ML estimates for materials that may not exist (not first-principles results):

At the ML-DFT-r2SCAN level, hexagonal Sc4SnHfN2 (space group P-6m2, #187) shows an imaginary part of the dielectric constant due to interband transitions at 0.75 eV of 34.